Estimates from a network trained on simulations for known or invented materials.

## SrPtSn2O6 (Cmmm)
ML-r2SCAN, quasi-harmonic to first order results
average linear CTE at 300 K (r2SCAN): 6.0 ppm/°C

## YNdCaGe4 (P1)
ML-r²SCAN results
mean linear CTE at 300 K: 13.5 ppm/°C

## Cs2NaFeF6 (Fm-3m)
ML-r2SCAN, quasi-harmonic to first order results
average linear CTE at 300 K (r2SCAN): 30.8 ppm/°C

## CuC3 (C2/m)
ML-r2SCAN, quasi-harmonic to first order results
average linear CTE at 300 K (r2SCAN): 11.7 ppm/°C

## Ni4V9Zr3C4 (P21/m)
ML-r2SCAN, quasi-harmonic to first order results
average linear CTE at 300 K (r2SCAN): 7.3 ppm/°C

## Zn2GeO4 (P-6)
ML-r2SCAN+rVV10, quasi-harmonic to first order results
average linear CTE at 300 K (r2SCAN): 2.1 ppm/°C

## Zr20In3Pt8Pb (Pmmm)
ML-r²SCAN results
mean linear CTE at 300 K: 8.4 ppm/°C

## YSi2 (P6222)
ML-r²SCAN results
mean linear CTE at 300 K: 13.6 ppm/°C

## Cr3Zn21V3Sc (P-43m)
ML-r2SCAN, quasi-harmonic to first order results
average linear CTE at 300 K (r2SCAN): 16.9 ppm/°C

## La2Mn4FeGe8 (Cmcm)
ML-r²SCAN results
mean linear CTE at 300 K: 15.7 ppm/°C

## MoLa2O6 (C2)
ML-r2SCAN, quasi-harmonic to first order results
average linear CTE at 300 K (r2SCAN): 11.0 ppm/°C

## Nd6O7Se2 (P-3m1)
ML-r2SCAN, quasi-harmonic to first order results
average linear CTE at 300 K (r2SCAN): 9.5 ppm/°C

## IrPd7Se16 (Immm)
ML-r²SCAN results
mean linear CTE at 300 K: 9.5 ppm/°C

## Al18Ti2Y3 (Fd-3m)
ML-r²SCAN results
mean linear CTE at 300 K: 12.3 ppm/°C

## PtIrMn2 (Ima2)
ML-r2SCAN, quasi-harmonic to first order results
average linear CTE at 300 K (r2SCAN): 9.9 ppm/°C

## ZrB2 (I41/amd)
ML-r2SCAN, quasi-harmonic to first order results
average linear CTE at 300 K (r2SCAN): 4.9 ppm/°C

## Pd2CrTe6 (C2/m)
ML-r²SCAN results
mean linear CTE at 300 K: 13.5 ppm/°C

## Cu2Al4Li2SiS10 (R-3)
ML-r2SCAN, quasi-harmonic to first order results
average linear CTE at 300 K (r2SCAN): 12.4 ppm/°C

## Al24TiMgY8 (R-3m)
ML-r2SCAN, quasi-harmonic to first order results
average linear CTE at 300 K (r2SCAN): 12.3 ppm/°C

## Mo3Ca11P6S18O17 (C2/c)
ML-r2SCAN, quasi-harmonic to first order results
average linear CTE at 300 K (r2SCAN): 14.0 ppm/°C

## Hg3CdMnTh3Te8 (R3c)
ML-r2SCAN+rVV10 results
mean linear CTE at 300 K: 11.4 ppm/°C

## Cr2Nb (Fd-3m)
ML-r²SCAN results
mean linear CTE at 300 K: 5.3 ppm/°C

## Hg3Sb4As2 (C2/c)
ML-r2SCAN+rVV10 results
mean linear CTE at 300 K: 13.1 ppm/°C

## Pd3Ir9Li4 (Pm-3m)
ML-r2SCAN, quasi-harmonic to first order results
average linear CTE at 300 K (r2SCAN): 9.7 ppm/°C